Please note that all values here are machine-learned estimates of the indicated method's results, not actual calculations or measurements. Some random noise has been added.

Using estimated HSE06, we find that the pair binding energy (energy of the isolated neutral defects minus that of the neutral pair) for Te at a site normally held by Se in the first coordination shell of Br on the Se sublattice in WSe2 monolayer is about 0.82 eV.
Here the E$_{bind}$ (positive if bound) for neutral pair from neutral constituents for the complex formed by a Li interstitial and a Be-on-Ga substitution in monoclinic gallia is given by estimated HSE06 as 3.7 eV.
Going by estimated HSE06, the Eb for neutral defects (positive = bound) for the Fe-W pair (Fe_i–W_i) in zincblende indium phosphide (F-43m, no. 216) should be about 2.4 eV.
Going by estimated HSE06, the E_bind (neutral pair from neutral constituents, energy cost of separating the pair) for a H interstitial defect paired with a W interstitial defect in bromellite (beryllia) should be 1.4 eV.
For the As–Si complex (As(O)–Si(O)) in beta-gallium oxide, the binding energy of the complex (neutral pair from neutral constituents, energy cost of separating the pair) at the estimated HSE06 level of theory is -0.39 eV.
Within the estimated HSE06 approximation, the pair binding energy (positive = bound) for neutral defects for the Cu-Cl pair (Cu_W–Cl_i) in 2H-WS2 takes the value 1.0 eV.
Turning to the Cu-Cr pair (Cuᵢ–Crᵢ) in C-type Sc₂O₃, the estimated HSE06 pair binding energy (positive = bound) for neutral pair from neutral constituents amounts to 0.44 eV.
Based on estimated HSE06, the binding energy (positive if they attract) (between neutral defects) for a Bi–Hf defect pair (Bi(O)–Hf(Cu)) in cuprite (dicopper oxide) is estimated at 2.0 eV.
The estimated HSE06 pairing energy (neutral defects, positive if bound) for S on Te's site next to interstitial Nb in zinc-blende CdTe (F-43m) is 0.5 eV.
[estimated HSE06] The association energy (energy cost of separating the pair) for neutral defects for a pair made of an arsenic substitutional on oxygen and a gold interstitial in cuprite cuprous oxide is 1.8 eV.
With the estimated HSE06 functional, the binding energy (positive if they attract) (between neutral defects) for the Ti-Cu pair (Ti_W–Cu_i) in 2H-WS2 works out to about 1.7 eV.
